Estimates, from a fitted model

Columns: ML-estimated energy gap [eV]; ML-estimated enthalpy of formation [eV/atom]; ML-estimated coefficient of thermal conductivity [W/(m K)]
Na5Hf2H13 (C2/m) = 4.0 -0.38 3.15
Ti0.08Sn1.92OI6 = 1.9 -0.63 0.54
SeBr2 = 2.3 -0.21 1.05
CaMg1.34Zn0.66N2 = 2.8 -0.88 6.3
Li1.6Na0.4HfTeO6 (R3) = 4.1 -2.37 2.85
Li2Al2SiTe6 = 2.1 -0.65 1.57
CsF3 = 3.7 -1.53 0.74
Nd0.02La0.98Br3 = 5.4 -2.36 0.85